Estimates, from a fitted model

Columns: ML-estimated T_m [K]; ML-estimated volume per atom [Å³]; ML-estimated formation enthalpy [eV/atom]; ML-estimated thermal conductivity [W/(m K)]
K4TeO5: 1275 16.86 -1.74 1.78
MnH20C14N2O2F12: 386 10.07 -0.80 1.94
Sb2Co3Se2 (C2/m): 1133 17.15 -0.29 2.55
intermetallic TbNb2Cr2Pd6: 1530 16.04 -0.37 11.8
K3TbI6: 898 44.4 -1.67 0.60
intermetallic MnAl2: 1425 14.20 -0.22 18.9
CdSiMoO6: 1297 12.09 -2.21 2.90
intermetallic V0.7Mo0.3: 2122 14.29 -0.09 41.8
zirconium monogermanide: 2258 18.64 -0.92 16.2
Hf0.25Zr0.75Br2.87 (hafnium zirconium bromide): 906 31.0 -1.62 0.93
HoS0.693Mo0.297O0.006: 2047 20.9 -1.59 7.3
intermetallic HoTm2: 1696 30.4 -0.10 10.1
Ga2Ni3Se2 (gallium nickel selenide): 1032 15.54 -0.46 9.3
antimony(V) bromide: 317 36.6 -0.47 0.79
Cd13Nd (Fm-3c): 832 22.3 -0.12 32.7
Sr(BrO3)2: 776 16.37 -0.82 1.63
intermetallic Ba2HoSn6: 1315 30.6 -0.65 10.6
AsI3O: 438 33.9 -0.43 0.69
Tl2TeS6: 693 26.1 -0.15 0.61
Ba2PbIBr2Cl3: 941 32.5 -2.08 0.365
PtSi2 (platinum silicide): 1438 15.51 -0.44 30.1
gallium(II) oxide (P-6m2): 1560 14.47 -2.00 26.9
nickel(II) hexachlorostannate(IV): 674 24.2 -1.09 1.43
WNi2: 1883 12.31 -0.06 43.1
Te0.92O0.08 (P3121): 670 32.0 -0.10 1.34
CuSb2Te4: 726 29.6 -0.14 1.95
LaScS3 (lanthanum scandium sulfide) (Pnma): 1851 22.4 -2.36 1.78
Cs2HfTl3F9 (cesium hafnium thallium fluoride): 865 20.9 -2.87 0.52
TlNiF3 (thallium nickel fluoride): 1196 13.78 -2.09 2.47
YbTi2Ga4: 1458 17.53 -0.54 11.7
KCs2InF6: 1304 19.69 -3.01 1.27
intermetallic KBa2: 710 65.9 -0.01 8.0